Surrogate-model predictions

| compound | space group | system | functional | result |
|---|---|---|---|---|
| bromellite (BeO) | - | Si at the Be position next to Cl at the O position | ML-hybrid DFT (HSE06) | binding energy (($\mathrm{Cl_{O}}$–$\mathrm{Si_{Be}}$)$^{1+}$ from $\mathrm{Cl_{O}}^{1+}$ + $\mathrm{Si_{Be}}^{0}$, isolated defects minus complex) 0.9 eV |
| 2H-WS2 | P63/mmc | Ge on W's site next to interstitial H | surrogate hybrid DFT (HSE06) | binding energy (neutral pair from neutral constituents, isolated defects minus complex) 1.78 eV |
| zinc-blende SiGe | F-43m | Al on Ge's site next to Pt on Ge's site, an ordered alloy | ML-estimated hybrid DFT (HSE06) | binding energy (($\mathrm{Al_{Ge}}$–$\mathrm{Pt_{Ge}}$)$^{1-}$ from $\mathrm{Al_{Ge}}^{1-}$ + $\mathrm{Pt_{Ge}}^{0}$, isolated defects minus complex) 0.19 eV |
| CdTe | - | Te vacancy next to Y at the Cd position | surrogate hybrid DFT (HSE06) | binding energy (($\mathrm{Y_{Cd}}$–$\mathrm{V_{Te}}$)$^{0}$ from $\mathrm{Y_{Cd}}^{1+}$ + $\mathrm{V_{Te}}^{0}$ + e⁻, isolated defects minus complex) 0.38 eV |
| monoclinic ZrO$_{2}$ | P2$_{1}$/c, monoclinic | Si at the O position next to Fe at the Zr position | estimated hybrid DFT (HSE06) | binding energy (($\mathrm{Fe_{Zr}}$–$\mathrm{Si_{O}}$)$^{6+}$ from $\mathrm{Fe_{Zr}}^{0}$ + $\mathrm{Si_{O}}^{6+}$, isolated defects minus complex) 1.3 eV |
| wurtzite GaN | P63mc | Ca on Ga's site next to Ni on Ga's site | estimated hybrid DFT (HSE06) | binding energy (($\mathrm{Ca_{Ga}}$–$\mathrm{Ni_{Ga}}$)$^{1+}$ from $\mathrm{Ca_{Ga}}^{0}$ + $\mathrm{Ni_{Ga}}^{1+}$, isolated defects minus complex) 0.69 eV |
| CuAu-I ordered InGaAs2 | P-4m2 | B on In's site next to Lu on In's site, an ordered alloy | ML-estimated hybrid DFT (HSE06) | binding energy (neutral pair from neutral constituents, isolated defects minus complex) 0.06 eV |
| InGaZnO$_{4}$ | P2/m, monoclinic | Sn at the Ga position next to Ba at the In position, ordered alloy structure | surrogate hybrid DFT (HSE06) | binding energy (neutral pair from neutral constituents, isolated defects minus complex) 2.55 eV |
| β-Si3N4 | P63/m | Br on N's site next to a vacancy of Si | estimated hybrid DFT (HSE06) | binding energy (($\mathrm{Br_{N}}$–$\mathrm{V_{Si}}$)$^{2+}$ from $\mathrm{Br_{N}}^{2+}$ + $\mathrm{V_{Si}}^{0}$, isolated defects minus complex) 3.87 eV |
| ZnTe | F-43m | As on Te's site next to interstitial Zn | estimated hybrid DFT (HSE06) | binding energy (($\mathrm{As_{Te}}$–$\mathrm{Zn_{i}}$)$^{1+}$ from $\mathrm{As_{Te}}^{1-}$ + $\mathrm{Zn_{i}}^{2+}$, isolated defects minus complex) 1.12 eV |
| baddeleyite-type HfO$_{2}$ | - | Ti at the Hf position next to P at the Hf position | surrogate hybrid DFT (HSE06) | binding energy (($\mathrm{P_{Hf}}$–$\mathrm{Ti_{Hf}}$)$^{2-}$ from $\mathrm{P_{Hf}}^{1-}$ + $\mathrm{Ti_{Hf}}^{1-}$, isolated defects minus complex) 0.1 eV |
| low quartz (SiO$_{2}$) | - | vanadium interstitial defect next to Ga at the Si position | ML-predicted hybrid DFT (HSE06) | binding energy (($\mathrm{Ga_{Si}}$–$\mathrm{vanadium_{i}}$)$^{2-}$ from $\mathrm{Ga_{Si}}^{1-}$ + $\mathrm{vanadium_{i}}^{1-}$, isolated defects minus complex) -0.24 eV |
| InP | - | Ni interstitial defect next to Sc at the In position | ML-predicted hybrid DFT (HSE06) | binding energy (neutral pair from neutral constituents, isolated defects minus complex) 0.16 eV |
| 4H-SiC | P63mc | As on Si's site next to Te on Si's site | surrogate hybrid DFT (HSE06) | binding energy (($\mathrm{As_{Si}}$–$\mathrm{Te_{Si}}$)$^{1+}$ from $\mathrm{As_{Si}}^{1+}$ + $\mathrm{Te_{Si}}^{0}$, isolated defects minus complex) 0.15 eV |
| wurtzite ZnO | P63mc | As on O's site next to interstitial Zn | ML-hybrid DFT (HSE06) | binding energy (($\mathrm{As_{O}}$–$\mathrm{Zn_{i}}$)$^{3+}$ from $\mathrm{As_{O}}^{1+}$ + $\mathrm{Zn_{i}}^{2+}$, isolated defects minus complex) -0.23 eV |
| rutile SnO$_{2}$ | - | O vacancy next to Be at the Sn position | surrogate hybrid DFT (HSE06) | binding energy (Fermi energy at mid-gap, isolated defects minus complex) 2.87 eV |
| cubic Sc2O3 | Ia-3 | C on O's site next to Te on O's site | surrogate hybrid DFT (HSE06) | binding energy (($\mathrm{C_{O}}$–$\mathrm{Te_{O}}$)$^{1+}$ from $\mathrm{C_{O}}^{1+}$ + $\mathrm{Te_{O}}^{0}$, isolated defects minus complex) 1.85 eV |
| 2H-WSe$_{2}$ | - | Si at the W position next to C at the Se position | estimated hybrid DFT (HSE06) | binding energy (($\mathrm{C_{Se}}$–$\mathrm{Si_{W}}$)$^{2-}$ from $\mathrm{C_{Se}}^{1-}$ + $\mathrm{Si_{W}}^{1-}$, isolated defects minus complex) 0.07 eV |
| bixbyite In$_{2}$O$_{3}$ | - | Ta at the In position next to Br at the O position | estimated hybrid DFT (HSE06) | binding energy (neutral pair from neutral constituents, isolated defects minus complex) -0.89 eV |
| cubic Y$_{2}$O$_{3}$ | Ia-3, cubic | C at the O position next to Ba at the Y position | surrogate hybrid DFT (HSE06) | binding energy (Fermi energy at the conduction band edge, isolated defects minus complex) -0.86 eV |
| diamond cubic Si | Fd-3m | Ag on Si's site next to Al on Si's site | estimated hybrid DFT (HSE06) | binding energy (Fermi energy at the conduction band edge, isolated defects minus complex) 0.37 eV |
| GaP | - | Sc at the Ga position next to O at the P position | ML-estimated hybrid DFT (HSE06) | binding energy (neutral pair from neutral constituents, isolated defects minus complex) 0.8 eV |
| ordered Hf$_{0.5}$Zr$_{0.5}$O$_{2}$ | Pc, monoclinic | Fe interstitial defect next to Br at the O position, ordered alloy structure | ML-hybrid DFT (HSE06) | binding energy (neutral pair from neutral constituents, isolated defects minus complex) 0.48 eV |
| alpha-Al$_{2}$O$_{3}$ | - | Br at the O position next to Ba at the Al position | ML-predicted hybrid DFT (HSE06) | binding energy (($\mathrm{Ba_{Al}}$–$\mathrm{Br_{O}}$)$^{2+}$ from $\mathrm{Ba_{Al}}^{1+}$ + $\mathrm{Br_{O}}^{1+}$, isolated defects minus complex) 0.94 eV |